{"compound": "Eu2W4O15", "space_group": "P-1", "method": "ML-r2SCAN", "predicted bandgap volume deformation potential α_V [eV]": -2.26}
{"compound": "ScSnRbCl6", "space_group": "No. 163", "method": "ML-r²SCAN+rVV10", "theoretical density [g/cm^3]": 2.70}
{"compound": "La2SnSe4", "space_group": "No. 63", "method": "ML-r²SCAN+rVV10", "elastic stiffness constant C44 [GPa]": 8.2}
{"compound": "PbGaPt4Y2", "space_group": "No. 8", "method": "ML-r2SCAN", "highest plasma frequency ω_p in any direction [eV]": 4.55}
{"compound": "SbCd2InS4", "space_group": "No. 121", "method": "ML-r2SCAN", "m_e* along c [m₀]": 0.46}
{"compound": "Be4In3GeTe3P5", "space_group": "P1", "method": "ML-HSE06", "predicted minimum direct band gap [eV]": 1.85}
{"compound": "SrCaZnGe", "space_group": "F-43m", "method": "ML-r2SCAN", "color coordinate L*": 79.4}
{"compound": "RuBiY2O8", "space_group": "No. 65", "method": "ML-r²SCAN shifted to the HSE06 gap", "refractive index in the long-wavelength limit": 2.54}
{"compound": "GaZr2Ir3", "space_group": "No. 65", "method": "ML-r2SCAN", "ħω_p (intraband, unscreened) [eV]": 4.66}
{"compound": "In2FeCuO5", "space_group": "No. 187", "system": "at 300 K", "method": "ML-r²SCAN+U", "κ_ph [W/(m·K)]": 16.4}
{"compound": "Sr3GaN3", "space_group": "P63/m", "method": "ML-r2SCAN", "transverse acoustic velocity [km s⁻¹]": 3.01}
{"compound": "Mg2HgSe3", "space_group": "Cc", "method": "ML-r2SCAN", "maximum polar-mode LO frequency ω_LO [cm⁻¹]": 321}